Surrogate-model predictions

Formula & Theory & Remark & Work of separation [J/m²] \\
\hline
pentavanadium trisilicide (100) (I4/mcm)/scandium disilicate (010) (C2/m) junction & surrogate r²SCAN+rVV10 & this method failed a lab check: work of separation & 2 \\